These calculated values have been blurred a little, so none is exact

1. monoclinic HfO2 (P21/c), Sr_Hf-Y_Hf pair: approximate HSE06 (remark: the host may rearrange around Sr_Hf–Y_Hf(-1)) -1/-3 level relative to the VBM 1.35 eV
2. 4H-SiC, S occupying one C site with the P-on-Si substitution as its nearest neighbour: approximate HSE06 ε(+2/+1) above the valence band maximum 1.27 eV